Neural-network predictions for known or invented materials:

formula & method & E$_c$ − E$_F$ at the interface [eV] \\
\hline
Tl(0001) in contact with MgWO$_4$(010) & ML-r2SCAN+rVV10 with HSE06 band edges & 0.62 \\